ML estimates for possibly hypothetical materials (not calculations).

## cubic NaF(100)/hexagonal AlN(11-20) junction
ML-r2SCAN+rVV10 with HSE06 band edges results
valence offset (film less substrate): -4.7 eV

## rhombohedral SmSI(0001)/tetragonal CdSnP2(110) junction
ML-r2SCAN+rVV10 with HSE06 band edges results
remark: 4f levels left out
valence offset (film less substrate): -1.3 eV

## cubic ZnTe(111)B/tetragonal BaSrTi2O6(110) [perovskite (100)] junction
ML-r2SCAN+rVV10 with HSE06 band edges results
valence offset (film less substrate): 2.2 eV

## HfO2(011) [Pbca]/cubic Ge(110) junction, lattice match 4
ML-r2SCAN+rVV10 with HSE06 band edges results
valence offset (film less substrate): -4.1 eV

## F-43m GaP(110) on P-4m2 AlInAs2(112) [zincblende (110)]
ML-r2SCAN+rVV10 with HSE06 band edges results
valence offset (film less substrate): -0.3 eV

## tetragonal SrTiN2(001)/NbRuAs(110) [F-43m] junction
ML-r2SCAN+rVV10 with HSE06 band edges results
valence offset (film less substrate): -1.2 eV

## orthorhombic YF3(010)/cubic Ge(110) junction, lattice match 2
ML-r2SCAN+rVV10 with HSE06 band edges results
valence offset (film less substrate): -6.4 eV

## cubic SrO(100)/rhombohedral TeO3(0001) junction, lattice match 2
ML-r2SCAN+rVV10 with HSE06 band edges results
valence offset (film less substrate): 1.8 eV

## rhombohedral AlF3(10-11)/cubic CoAl2O4(100) junction
ML-r2SCAN+rVV10 with HSE06 band edges results
valence offset (film less substrate): -4.3 eV

## orthorhombic AgCd2GaS4(110)/monoclinic V2O5(001) junction
ML-r2SCAN+rVV10 with HSE06 band edges results
valence offset (film less substrate): 2.1 eV

## cubic CdTe(110)/orthorhombic LaLuO3(001) junction
ML-r2SCAN+rVV10 with HSE06 band edges results
valence offset (film less substrate): 1.4 eV

## trigonal Mg3Nb6O11(10-10)/hexagonal MoTe2(0001) junction
ML-r2SCAN+rVV10 with HSE06 band edges results
valence offset (film less substrate): 0.3 eV